Estimates for ideal, clean interfaces

* ZnS(100) [F-43m]/SnSb2Te4(0001) [R-3m]: ML-r2SCAN+rVV10 W_sep 0.37 J/m^2